Surrogate-model predictions

{"formula": "wurtzite AlN", "case": "P on N's site next to Sr on Al's site", "xc": "ML-predicted HSE06", "remark": "shallow levels aren't counted", "+5/+4 level relative to the VBM [eV]": 0.28}
{"formula": "monoclinic ZrO2", "sg": "P21/c", "case": "vacant O site in the first coordination shell of Zn at a site normally held by Zr", "xc": "estimated HSE06", "remark": "shallow levels aren't counted", "position of the 0/-2 level above the VBM [eV]": 4.29}